Estimated by a model fitted to DFT

| Crystal | Space group | System | Method | Result |
|---|---|---|---|---|
| β-Si3N4 | P63/m | nearest-neighbor pair of Zr substituting for Si and Br in place of one N atom | ML-estimated HSE06 | binding energy in the neutral charge state 1.06 eV |
| hexagonal GaN | - | interstitial manganese paired with a N_i interstitial | ML-HSE06 | energy gain upon Mn_i(+2) + N_i(+1) → Mn_i–N_i(+3) 0.13 eV |
| Hf0.5Zr0.5O2 in hafnia's polar orthorhombic form, with Hf and Zr in alternate (001) planes | - | Mg on the Zr site paired with Mg at a Zr site | ML-HSE06 | binding energy for Mg_Zr(-2) + Mg_Zr(-2) → Mg_Zr–Mg_Zr(-4) -0.53 eV |
| α-quartz SiO2 | P3221 | complex of Re replacing a Si atom and a H atom at an interstitial site | ML-predicted HSE06 | binding energy (positive if they attract) (Re_Si(+2) + H_i(+1) → Re_Si–H_i(+3)) -1.51 eV |
| wurtzite AlN | - | Te_N-Ti_Al pair | surrogate HSE06 | energy gain upon Te_N(0) + Ti_Al(-1) → Te_N–Ti_Al(-1) 1.41 eV |
| polar orthorhombic HfO2 | Pca21 | In_Hf-Cr_i complex | ML-predicted HSE06 | defect-pair binding energy for In_Hf(-1) + Cr_i(-2) → In_Hf–Cr_i(-3) 0.05 eV |
| anatase TiO2 | - | Cl_i-O_i pair | ML-predicted HSE06 | stabilization energy of the pair in Cl_i(+1) + O_i(-2) → Cl_i–O_i(-1) 0.7 eV |
| SiGe, ordered as zinc blende (the real alloy is random) | - | first-neighbour pair formed by Sn occupying one Si site and the V_Ge defect | estimated HSE06 | pair binding energy (Sn_Si(0) + v_Ge(-2) → Sn_Si–v_Ge(-2)) 1.3 eV |
| hafnon, HfSiO4 | - | Mo_Si-V_Si pair | surrogate HSE06 | binding energy with pair and constituents neutral 3.11 eV |
| β-Ga2O3 | - | Mo_Ga substitution next to P on the Ga site | surrogate HSE06 | binding energy associated with Mo_Ga(0) + P_Ga(0) → Mo_Ga–P_Ga(0) 0.24 eV |
| cubic GaAs | - | P on As's site next to interstitial H | ML-estimated HSE06 | stabilization energy of the pair in P_As(0) + H_i(+1) → P_As–H_i(+1) 0.42 eV |
| 4H-SiC | P63mc | S occupying one C site as a nearest neighbour of Mg substituting for Si | estimated HSE06 | binding energy for E_F pinned at mid-gap 2.67 eV |